Machine-learning estimates for real and hypothetical materials

Calculations on triclinic Na2ZrSnO2F6 (P-1) with ML-HSEsol yield a predicted VBM–CBM gap of 5.99 eV.

With ML-r2SCAN+rVV10 with HSE06 band edges, we obtain for V(110) on top of MgGa2O4(001) a Schottky barrier Φn of 0.73 eV.

Calculations on Ta(110) on top of LaGaO3(120) with ML-r2SCAN+rVV10 with HSE06 band edges yield a Schottky barrier Φn of 1.73 eV.

Calculations on a Be self-interstitial in tetragonal Be7Ga2GeN8 (I-4m2) (in the growth environment that most promotes this defect) with ML-r2SCAN with HSE06 band edges (remark: further charges may be stable) yield a formation energy ΔEf with the Fermi level at the center of the bandgap of 3.96 eV.

Calculations on amorphous As64La36 oxynitride with 28% N with ML-r²SCAN (remark: a learned potential made the glass) yield an energy of formation per atom of -2.08 eV atom⁻¹.

Calculations on trigonal Cs2TaSnAs3O11 (P-3m1) with ML-HSE06 yield an enthalpy of formation of -1.76 eV atom⁻¹.

Calculations on a crystalline AlCu/a-ZrO2 stack with ML-r²SCAN (remark: a learned potential made the glass) yield an unrelaxed work of adhesion of 2.03 J/m².

Calculations on amorphous SiO2–TiO2 (89 mol% SiO2, 11 mol% TiO2) with ML-HSE06 (remark: a learned potential made the glass) yield a predicted electronic band gap taking tail states into account of 5.42 eV.

Calculations on rhombohedral AgGe3Sb2O6 (R-3m) with ML-GGA-PBEsol yield an electron-phonon resistivity at 300 K of 31.1 μΩ-cm.

Calculations on amorphous Si8As28Se64 (at.%) with ML-r²SCAN (remark: a learned potential made the glass) yield a static dielectric constant of 9.1.

Calculations on amorphous (In2O3)0.481(SrO)0.519 with ML-r²SCAN (remark: a learned potential made the glass) yield a static dielectric constant of 14.5.

With ML-r2SCAN+rVV10, we obtain for Mo(110) on top of NaTaO3(001) (remark: this method failed a lab check) a W_sep of 1.87 J/m².

Calculations on the Sc–Se antisite pair in cubic Sc3Se4 (I-43d) (charge: 0) with ML-r2SCAN+rVV10 yield a defect formation energy E_form of a closely spaced antisite pair of 6.11 eV.

With ML-r²SCAN, we obtain for the (01-12) facet of rhombohedral BaPdZnAl (R3m) a vacuum work function of 3.04 eV.

With ML-r2SCAN+U and HSE06, we obtain for triclinic PbV4O10 (P-1) a high-frequency dielectric constant ε∞ of 4.99.

Calculations on triclinic Sc3Zn2Co3Ag (P1) with ML-r²SCAN yield a predicted VBM–CBM gap of 0.00 eV.

With an ML model of a dielectric-dependent hybrid + SOC, we obtain for SrHfO3/BiScO3 on K0.5Ag0.5NbO3(001) (remark: this method failed a lab check) a valence band offset of the first layer with respect to the second layer of -1.36 eV.

Calculations on the In0.125Al0.875As/AlAs0.4375P0.3125Sb0.25 heterojunction on GaSb(001) with ML-HSE06 + SOC (remark: this method failed a lab check) yield a conduction band offset of the second layer with respect to the first layer of -0.13 eV.

Calculations on tetragonal Ru2CuSiGe (I4mm) with ML-r²SCAN yield a predicted VBM–CBM gap of 0.00 eV.

Calculations on a Ti atom occupying a Lu lattice site in triclinic Lu5GaS9 (P-1) with ML-HSE06 (remark: further charges may be stable) yield a (1+/0) level relative to the valence band maximum of 1.37 eV.

Calculations on the (113) surface of Ru2HfSb (P4/mmm) with ML-RPBE yield a RPBE ΔE_ads(*C) of 2.47 eV.

Calculations on orthorhombic Mg3Be3CdTe7 (Pmc21) with ML-r²SCAN yield a r2SCAN high-frequency relative permittivity of 6.11.

Calculations on amorphous SiO2–Y2O3 (93.6 mol% SiO2, 6.4 mol% Y2O3) with ML-r²SCAN (remark: a learned potential made the glass) yield a predicted electronic band gap taking tail states into account of 4.96 eV.

Calculations on amorphous Ge63Ga25Si12 oxide with ML-r2SCAN+rVV10 (remark: a learned potential made the glass) yield a ΔE_form of -1.90 eV atom⁻¹.

With ML-HSE06 on a learned potential's paths, we obtain for diffusion of interstitial Zn in rhombohedral ZnInPTe (R3m) (ion charge: 3, path: the easiest) a barrier height for migration of 0.58 eV.

With ML-r2SCAN+rVV10, we obtain for amorphous Pd76Pb24 oxide (remark: a learned potential made the glass) a ΔE_form of -0.96 eV atom⁻¹.

Calculations on orthorhombic Ca2Rh2FeSi3 (Amm2) with ML-r²SCAN yield a Drude plasma energy ħΩ_p of 2.30 eV.

With ML-r2SCAN+U, we obtain for orthorhombic CaCu2O4 (Fddd) a shear modulus μ of 37.8 GPa.

With ML-r²SCAN, we obtain for the (321) facet of tetragonal V2B (I4/mcm) an E_surf of 3.64 J/m².

Calculations on an InSe(0001) (P-6m2)/cubic GaN(110) stack with ML-r2SCAN+rVV10 with HSE06 band edges yield a valence band offset of the film with respect to the substrate of 0.66 eV.

With ML-r2SCAN+rVV10, we obtain for the (-111) facet of triclinic BaMgZn2Cd2Se8 (P-1) an E_surf of 0.50 J/m².

With ML-r²SCAN, we obtain for a neutral Sn-site vacancy in hexagonal Cu3Sn (P63/mmc) (Sn-rich chemical potentials) an E_f of 1.02 eV.